# Estimates from a network trained on simulations for known or invented materials

We ran ML-r2SCAN+rVV10 on the Rh(001)/K-ended KMgF3(001) (cubic perovskite type) interface (remark: this method failed a lab check) and found that its interface separation energy is 0.38 J/m². When Gd6RhCl10 (P-1) is calculated with ML-r2SCAN+rVV10, the formation energy per atom is -2.24 eV per atom. When the Te(10-10)/cubic GeTe(110) heterointerface is calculated with ML-r2SCAN+rVV10 with HSE06 band edges, the ΔEv (Te relative to GeTe) is -0.27 eV. We ran ML-r2SCAN on Ta8OAg2Sn (P42/mmc) and found that its shear modulus G is 61 GPa. We ran ML-r2SCAN on Ba2Au3Zn (Fmmm) and found that its ħω_p is 3.97 eV. When the Pd(111)/N-ended TaN(10−12) (tungsten carbide structure) interface is calculated with ML-r2SCAN+rVV10 (remark: this method failed a lab check), the interface separation energy is 2.37 J/m². When the (10-12) surface plane of InCa2Br6 (P-31m) is calculated with ML-r2SCAN, the surface energy per unit area is 0.11 J/m². We ran ML-r2SCAN+rVV10 on CdZnTlOF5 (Cmm2) and found that its formation energy per atom is -2.12 eV per atom. We ran ML-r2SCAN on the point defect V_Co^0 in CoSnO3 (R3c) (Co-rich growth conditions) and found that its formation enthalpy is 3.73 eV. When BaRa4S5 (R-3) is calculated with ML-r2SCAN and r2SCAN+rVV10, the optical permittivity ε_opt is 4.34. We ran ML-r2SCAN on the point defect V_Pd^0 in PdTiTe2 (P21/c) (Pd-rich growth conditions) and found that its formation enthalpy is 1.26 eV. We ran ML-HSE06 on a learned potential's paths on La vacancy hopping in LaSiP3 (P21/c) (ion charge: 3, path: the easiest) and found that its migration energy is 1.53 eV. We ran an ML model of a dielectric-dependent hybrid+SOC on the junction between LaGa0.75Sc0.25O3 and LaScO3 on a (001) PrScO3 substrate (remark: this method failed a lab check) and found that its ΔEv (LaGa0.75Sc0.25O3 relative to LaScO3) is 0.01 eV. We ran ML-HSE06 on the point defect Li_Ni in LiNiP3O9 (R3) (remark: further charges may be stable) and found that its E(0/-1) - E_VBM is 0.80 eV. We ran ML-r2SCAN on HfGaAg10 (P2/m) and found that its formation energy per atom is 0.03 eV per atom. When MgHg4Ir2S8 (P-1) is calculated with ML-r2SCAN, the hole mass is 1.07 mₑ. We ran ML-r2SCAN on the (103) surface plane of Sc4V21Fe8Rh5 (P42/mnm) and found that its surface energy per unit area is 2.43 J/m². When the junction between LaAl0.5Ga0.5O3 and NaTaO3 on a (001) GdScO3 substrate is calculated with an ML model of a dielectric-dependent hybrid+SOC (remark: this method failed a lab check), the ΔEv (LaAl0.5Ga0.5O3 relative to NaTaO3) is 0.22 eV. When Na3TaF8 (Cmmm) is calculated with ML-r2SCAN, the predicted band gap is 5.72 eV. We ran ML-r2SCAN+rVV10 on amorphous hafnium zirconium lanthanum oxide (Zr/(Hf+Zr+La) = 0.26, La/(Hf+Zr+La) = 0.19) (remark: a learned potential made the glass) and found that its ΔE_form is -3.75 eV per atom. When Pnma CaSnO3(010) on P-3m1 ZrSe2(0001) is calculated with ML-r2SCAN+rVV10 with HSE06 band edges, the ΔEv (CaSnO3 relative to ZrSe2) is -1.18 eV. We ran ML-HSE06+SOC on the junction between InGaAs (12.5% In) and In0.125Al0.1875Ga0.6875As on a (001) GaAs substrate (remark: this method failed a lab check) and found that its ΔEc (In0.125Al0.1875Ga0.6875As relative to In0.125Ga0.875As) is 0.18 eV. When HfSe3(001) on top of LiC(112) is calculated with ML-r2SCAN+rVV10 (remark: this method failed a lab check), the work of separation per unit area is 0.27 J/m². When the (101) surface of PbWO4 (I41/a) is calculated with ML-r2SCAN+U, the valence band maximum below the vacuum level is 6.24 eV.